La4Pd2N(0 0 1) surface in C2/m by ML-DFT-r2SCAN -> work function 2.58 eV
Ag(111) contact to 1L-ZrS3 by ML-r2SCAN+rVV10 with HSE06 band edges (remark: this method failed a lab check) -> electron barrier 0.04 eV
Al0.51Sc0.29Hf0.2O0.702N0.598 glass by ML-r2SCAN+rVV10 (remark: a learned potential made the glass) -> Young's modulus 162 GPa
tetragonal CuBSe2(101)/orthorhombic CaSO4(100) by ML-r2SCAN+rVV10 with HSE06 band edges -> valence offset (film less substrate) 4.09 eV